The interchange of one In atom and one Rb atom in cubic Rb4InSe8 (space group F-43m) (charge: 0) was studied in ML-r²SCAN, where its antisite pair formation energy (nearby sites) equals 1.57 eV.

The interchange of one Fe atom and one Rh atom in monoclinic Rh9FeCr2 (space group P2_1/m) (charge: 0) was studied in ML-r²SCAN, where its antisite pair formation energy (nearby sites) equals -0.11 eV.